{"compound": "Ca6Sb2AsN", "space_group": "P2_1/c", "method": "ML-r2SCAN+rVV10", "θ_D [K]": 327}
{"compound": "LaNiRhSi2", "space_group": "P4/nmm", "method": "ML-r2SCAN", "θ_D [K]": 448}